Predictions of a model fitted to DFT (not calculations):

ML-HSE06 gives La<sub>27</sub>V<sub>12</sub>CoSe<sub>11</sub>O<sub>27</sub> (P1) an estimated VBM–CBM gap of 0.88 eV. ML-HSE06 gives Ac<sub>2</sub>YP<sub>3</sub> (Pnma) an estimated VBM–CBM gap of 0.26 eV. ML-HSE06 gives PbZnO2 (P-3m1) an estimated VBM–CBM gap of 2.97 eV. ML-DD-r2SCANH with spin-orbit coupling gives Sn(SH)Cl (C2/m) an estimated VBM–CBM gap of 2.95 eV. ML-HSE06 gives Ca<sub>3</sub>Co<sub>2</sub>O<sub>5</sub>Cl<sub>2</sub> (Imm2) an estimated VBM–CBM gap of 2.37 eV. ML-HSE06 predicts that Sr<sub>9</sub>Na<sub>2</sub>Zn<sub>4</sub>O<sub>14</sub> (C2/m) has an estimated VBM–CBM gap of 3.90 eV. ML-HSE06 gives MgCd<sub>2</sub>Se<sub>3</sub> (Cc) an estimated VBM–CBM gap of 2.19 eV. ML-HSE06 predicts that SrCaAlTaO<sub>6</sub> (Cm) has an estimated VBM–CBM gap of 5.43 eV. ML-HSE06 gives Ba3Co(CN)3 (P63/m) an estimated VBM–CBM gap of 1.28 eV. ML-HSE06 predicts that BaRa<sub>3</sub>Cu<sub>2</sub>H<sub>18</sub>Rh<sub>3</sub> (P-1) has an estimated VBM–CBM gap of 0.12 eV. ML-HSE06+D3 gives SnAsSe<sub>3</sub> (P6<sub>3</sub>mc) an estimated VBM–CBM gap of 0.00 eV. ML-G0W0 with spin-orbit coupling gives Si<sub>2</sub>As<sub>3</sub> (C2/m) an estimated VBM–CBM gap of 1.42 eV. ML-HSE06 gives Cs<sub>2</sub>CdGe (Cmcm) an estimated VBM–CBM gap of 0.64 eV. ML-HSE06 gives InH<sub>3</sub> (P-3c1) an estimated VBM–CBM gap of 2.62 eV. ML-HSE06 gives C<sub>8</sub>H<sub>16</sub>B<sub>2</sub>LaN<sub>4</sub> (Ccce) an estimated VBM–CBM gap of 2.16 eV. ML-DD-RSH-CAM with spin-orbit coupling gives Cd<sub>2</sub>Si<sub>2</sub>AsP<sub>3</sub> (P-1) an estimated VBM–CBM gap of 1.94 eV. ML-HSE06 predicts that CsBe<sub>2</sub>Cl<sub>5</sub> (Cmcm) has an estimated VBM–CBM gap of 7.17 eV. ML-HSE06 gives Sr<sub>4</sub>CoHfO<sub>8</sub> (Cmmm) an estimated VBM–CBM gap of 2.92 eV. ML-HSE06 gives Zn<sub>2</sub>HgMo<sub>6</sub>O<sub>21</sub> (R-3m) an estimated VBM–CBM gap of 4.26 eV. ML-HSE06 gives BaSrGdBiO<sub>6</sub> (P-1) an estimated VBM–CBM gap of 3.41 eV. ML-DD-RSH-CAM with spin-orbit coupling gives ZnSiCO (R3m) an estimated VBM–CBM gap of 3.70 eV. ML-G0W0 with spin-orbit coupling predicts that RbSnSeS<sub>2</sub> (P-1) has an estimated VBM–CBM gap of 2.68 eV. ML-DD-RSH-CAM with spin-orbit coupling predicts that CdIn2O4 (Fd-3m) has an estimated VBM–CBM gap of 3.69 eV. ML-HSE06 predicts that Cs<sub>4</sub>PbU<sub>3</sub>O<sub>12</sub> (Im-3m) has an estimated VBM–CBM gap of 3.42 eV. ML-HSE06 gives NF<sub>3</sub>·HF (Cm) an estimated VBM–CBM gap of 9.11 eV. ML-DD-r2SCANH predicts that CaMgYPN4 (I-4) has an estimated VBM–CBM gap of 4.75 eV. ML-HSEsol predicts that Ge<sub>11</sub>ZnMg<sub>4</sub>Te<sub>16</sub> (Cm) has an estimated VBM–CBM gap of 0.99 eV. ML-HSE06 gives AlFe<sub>7</sub>Ni<sub>28</sub> (P2/c) an estimated VBM–CBM gap of 0.00 eV. ML-HSE06 gives Al<sub>2</sub>Ag<sub>4</sub>Po<sub>4</sub>Se (Pa-3) an estimated VBM–CBM gap of 0.70 eV. ML-HSE06 gives LaZnSnBr (R-3m) an estimated VBM–CBM gap of 0.20 eV. ML-HSE06 predicts that SrBiOsO<sub>6</sub> (P-31c) has an estimated VBM–CBM gap of 1.22 eV. ML-HSE06 gives GeSe<sub>3</sub>S (P-1) an estimated VBM–CBM gap of 1.93 eV.